Machine-learning estimates, not calculations

Task: estimate the ML-estimated HSE06 result for the Cl–Hf complex (Cl$_\text{O}$–Hf$_\text{Be}$) in wurtzite BeO in #186.
Answer: association energy for (Cl$_\text{O}$-Hf$_\text{Be}$)[-] formed from Cl$_\text{O}$[-] + Hf$_\text{Be}$[0] (energy cost of separating the pair) 2.76 eV